Surrogate-model predictions

Pmmn Cu3Ge(001) on Pnma PdSi(101) by surrogate r²SCAN+rVV10 => work of separation (WoS) 2.53 J/m^2